Machine-learning estimates, not calculations

When P substituting for O next to a Li atom at an interstitial site in α-quartz SiO2 [P3221] is calculated with ML-estimated HSE06, the binding energy for E_F pinned at mid-gap is 1.3 eV. We ran ML-estimated HSE06 on the S_O substitutional defect with a single O interstitial as its nearest neighbour in α-Al2O3 [R-3c] (remark: shallow levels aren't counted) and found that its 0/-2 level relative to the VBM is 4.48 eV. When Ti at a site normally held by W as a nearest neighbour of Cr at an interstitial site in bulk 2H-WS2 is calculated with estimated HSE06, the binding energy of the complex formed via Ti_W(-2) + Cr_i(+2) → Ti_W–Cr_i(0) is 2.26 eV. When Nb(Zr) diffusing via V(Zr) with charge -3 in tetragonal ZrO2 is calculated with ML-predicted r2SCAN, the migration energy is 3.55 eV. We ran surrogate HSE06 on Br migration by the interstitial mechanism in YF3 [Pnma] (orthorhombic, charge -1) and found that its long-range migration barrier is 0.81 eV. When O on the C site paired with interstitial Be in 4H-SiC [P63mc] is calculated with surrogate HSE06, the fixed-charge binding energy (q = +2) is 1.1 eV. When Hf substituting for Zn in the first coordination shell of the V_Zn defect in wurtzite ZnO is calculated with ML-estimated HSE06, the binding energy (positive if they attract) (Hf_Zn(+2) + v_Zn(-1) → Hf_Zn–v_Zn(+1)) is 1.54 eV. When interstitial Cr, q = +1 in GaN [P63mc] (wurtzite) is calculated with ML-estimated r2SCAN, the rate-limiting migration barrier is 1.38 eV. When the +2 state of diffusing Zr interstitials in CaF2 (fluorite-type) is calculated with ML-predicted r2SCAN, the migration barrier is 2.03 eV. When the Ta-on-Hf substitution paired with a single P atom replacing O at nearest-neighbour distance in polar orthorhombic HfO2 [Pca21] is calculated with ML-estimated HSE06 (remark: shallow levels aren't counted), the +2/0 level relative to the VBM is 2.35 eV. We ran ML-estimated HSE06 on the Cd_W-Ta_W pair in 2H-WSe2 (remark: shallow levels aren't counted) and found that its depth of the 0/-1 level below the CBM is 1.22 eV. We ran surrogate HSE06 on the 1NN complex of the Ga-on-P substitution with substitutional Re on the In site in zinc-blende InP (remark: shallow levels aren't counted) and found that its ε(+1/0) measured down from the conduction band edge is 0.92 eV. We ran ML-predicted HSE06 on the Sn_Zn substitutional defect paired with the Sn-on-Zn substitution at nearest-neighbour distance in sphalerite (ZnS) and found that its energy released by the reaction Sn_Zn(+2) + Sn_Zn(+2) → Sn_Zn–Sn_Zn(+4) is -1.56 eV. We ran ML-HSE06 on a single O vacancy next to the Mg_Sn substitutional defect in cassiterite (SnO2) and found that its charge-neutral pair binding energy is 5.06 eV. We ran ML-HSE06 on C on N's site next to Mg on B's site in h-BN [P63/mmc] (remark: shallow levels aren't counted) and found that its ε(-1/-2) above the valence band maximum is 4.22 eV. We ran ML-r2SCAN on Cr_i with charge +1 in zinc-blende BAs and found that its migration barrier is 1.99 eV.